Approximate values from a learned model for known or invented materials (not calculations):

We ran ML-HSE06 hybrid DFT on F on the S site in Ba$_{2}$CuInS$_{4}$ (C2, #5) (remark: further charges may be stable) and found that its transition level above valence band (0/-1) is 1.57 eV.
We ran ML-DD-RSH-CAM on an As vacancy in LiAlSi$_{2}$As$_{4}$ (I$\bar{4}$, #82) (remark: further charges may be stable) and found that its transition level above valence band (0/-1) is 0.99 eV.
We ran ML-DD-RSH-CAM on S on the P site in NiSnP$_{14}$ (Pnma, #62) (remark: further charges may be stable) and found that its transition level above valence band (0/-1) is 1.44 eV.
We ran ML-r2SCAN with HSE06 band edges on an oxygen-for-fluorine substitution in PrCl2F (No. 194) (remark: further charges may be stable; 4f levels left out) and found that its transition level above valence band (0/-1) is 1.72 eV.
We ran ML-HSE06 hybrid DFT on H on the S site in CuSbS$_{3}$ (R$\bar{3}$, #148) (remark: further charges may be stable) and found that its transition level above valence band (0/-1) is 0.76 eV.
We ran ML-HSE06 hybrid DFT on an O vacancy in K$_{2}$HfO$_{3}$ (P6$_{3}$/mcm, #193) (remark: further charges may be stable) and found that its transition level above valence band (0/-1) is 5.53 eV.
We ran ML-HSE06 hybrid DFT on Bi on S's site in GeS2 (P42/nmc) (remark: further charges may be stable) and found that its transition level above valence band (0/-1) is 1.61 eV.
When N on the Te site in Bi$_{2}$O$_{2}$(TeO$_{3}$) (Aem2, #39) is calculated with ML-r2SCAN+rVV10 with HSE06 band edges (remark: further charges may be stable), the transition level above valence band (0/-1) is 1.18 eV.
When Sr on F's site in BaSr3F8 (Pm-3m) is calculated with ML-r2SCAN with HSE06 band edges (remark: further charges may be stable), the transition level above valence band (0/-1) is 7.98 eV.
When Ag on the O site in lanthanum oxyfluoride (LaOF) (P4/nmm, #129) is calculated with ML-HSE06 hybrid DFT (remark: further charges may be stable), the transition level above valence band (0/-1) is 3.91 eV.
When a Pb-on-S antisite defect in PbGeS$_{4}$ (P2$_{1}$/c, #14) is calculated with ML-DD-RSH-CAM (remark: further charges may be stable), the transition level above valence band (0/-1) is 1.96 eV.
We ran ML-r2SCAN with HSE06 band edges on N on the O site in BaMg$_{8}$Cd$_{7}$O$_{16}$ (C2/m, #12) (remark: further charges may be stable) and found that its transition level above valence band (0/-1) is 1.44 eV.
When Ni on the Zn site in Zn$_{2}$SnSiP$_{4}$ (I$\bar{4}$, #82) is calculated with ML-r2SCAN with HSE06 band edges (remark: further charges may be stable), the transition level above valence band (0/-1) is 1.08 eV.
We ran ML-r2SCAN with HSE06 band edges on Li on the Zn site in Zn$_{4}$BeS$_{5}$ (I$\bar{4}$m2, #119) (remark: further charges may be stable) and found that its transition level above valence band (0/-1) is 0.28 eV.
When N on the O site in vanadium pentoxide (V$_{2}$O$_{5}$) (Pnma, #62) is calculated with ML-DD-RSH-CAM (remark: further charges may be stable), the transition level above valence band (0/-1) is 2.83 eV.
We ran ML-HSE06 hybrid DFT on Ni on the Ag site in Ra$_{2}$AgF$_{8}$ (Immm, #71) (remark: further charges may be stable) and found that its transition level above valence band (0/-1) is 2.58 eV.
We ran ML-HSE06 hybrid DFT on a Ge vacancy in Nd$_{2}$CuGe$_{2}$O$_{8}$ (Cm, #8) (remark: further charges may be stable; 4f levels left out) and found that its transition level above valence band (0/-1) is 1.86 eV.
When As on the Se site in Ag$_{2}$SiSe$_{3}$ (P2$_{1}$/c, #14) is calculated with ML-r2SCAN with HSE06 band edges (remark: further charges may be stable), the transition level above valence band (0/-1) is 0.72 eV.
When Li on the Zn site in defect chalcopyrite zinc aluminum telluride is calculated with ML-HSE06 hybrid DFT (remark: further charges may be stable), the transition level above valence band (0/-1) is 0.12 eV.
We ran ML-r2SCAN with HSE06 band edges on an As self-interstitial in SbAsO$_{4}$ (P2$_{1}$/c, #14) (remark: further charges may be stable) and found that its transition level above valence band (0/-1) is 2.54 eV.
We ran ML-r2SCAN with HSE06 band edges on a Bi-on-O antisite defect in bismuth oxide (Bi$_{2}$O$_{3}$) (Cm, #8) (remark: further charges may be stable) and found that its transition level above valence band (0/-1) is 2.11 eV.
We ran ML-HSE06 hybrid DFT on a S-on-Ga antisite defect in gallium(III) sulfide (Ga$_{2}$S$_{3}$) (Cc, #9) (remark: further charges may be stable) and found that its transition level above valence band (0/-1) is 0.97 eV.
We ran ML-r2SCAN with HSE06 band edges on Li on the Be site in BeCN$_{2}$ (I$\bar{4}$m2, #119) (remark: further charges may be stable) and found that its transition level above valence band (0/-1) is 0.88 eV.
When Ti on the Zr site in Sr$_{2}$MnZrO$_{6}$ (Fm$\bar{3}$m, #225) is calculated with ML-r2SCAN with HSE06 band edges (remark: further charges may be stable), the transition level above valence band (0/-1) is 3.36 eV.
We ran ML-r2SCAN with HSE06 band edges on V on Ga's site in AgZn2GaSe4 (I-42m) (remark: further charges may be stable) and found that its transition level above valence band (0/-1) is 1.95 eV.
When Se on the O site in double perovskite La$_{2}$ZnPtO$_{6}$ is calculated with ML-r2SCAN with HSE06 band edges (remark: further charges may be stable), the transition level above valence band (0/-1) is 2.83 eV.
We ran ML-r2SCAN with HSE06 band edges on C on P's site in Zn2Ge2As3P (C2) (remark: further charges may be stable) and found that its transition level above valence band (0/-1) is 0.01 eV.
When Te on the I site in praseodymium oxyiodide (PrOI) (P4/nmm, #129) is calculated with ML-HSE06 hybrid DFT (remark: further charges may be stable; 4f levels left out), the transition level above valence band (0/-1) is 1.58 eV.
We ran ML-PBE0 on Ba on La's site in La6ZnSnS9O3 (P-3m1) (remark: further charges may be stable) and found that its transition level above valence band (0/-1) is 0.33 eV.
We ran ML-r2SCAN with HSE06 band edges on a Sn self-interstitial in Ca$_{8}$Zn$_{7}$SnO$_{16}$ (Cm, #8) (remark: further charges may be stable) and found that its transition level above valence band (0/-1) is 1.82 eV.
We ran ML-r2SCAN+rVV10 with HSE06 band edges on Al on the Sn site in kesterite Ag$_{2}$ZnSnTe$_{4}$ (remark: further charges may be stable) and found that its transition level above valence band (0/-1) is 0.03 eV.
When Be on B's site in Ca2BN2F (Pnma) is calculated with ML-HSE06 hybrid DFT (remark: further charges may be stable), the transition level above valence band (0/-1) is 0.91 eV.